Estimates, from a fitted model

# ML-estimated specific resistance [μΩ-cm]; ML-estimated shear modulus [GPa]
LaAl0.51Si1.49 | 55, 46.1
Ce2.96Pr0.04InO0.87 | 70, 35.3
Ni2YbGe | 63, 42.8
Zr2NO | 45.0, 117
Zn2Al9Ba | 24.9, 42.5
PdInO2 | 8.3, 53
Ni7N2 | 37.0, 74
Hf9Pd11 | 103, 38.3
L12 Tl3Yb | 20.7, 15.2
Ni1.2SiPd0.05 | 50, 79
Au1.99Pt0.01Pb0.951 | 39.1, 21.4
ScPd2 | 24.2, 49.1
AgMnYb | 59, 24.9
SrFe2Ge1.14Si0.86 | 204, 51
LuMn2Ni2Au (space group I4/mmm) | 48.0, 53
PbFe2Dy2 (space group Cmmm) | 188, 36.1
InFe2 | 52, 48.8
PbPt2Lu2 | 29.6, 39.7
ErCu7Si8Pd24 | 35.6, 57
CeCuSb | 154, 38.5
Bi2Co2Cs | 162, 14.8
Au5Er | 19.8, 36.2
MnSrIn2 | 88, 25.4
Pd3CeSi | 88, 40.8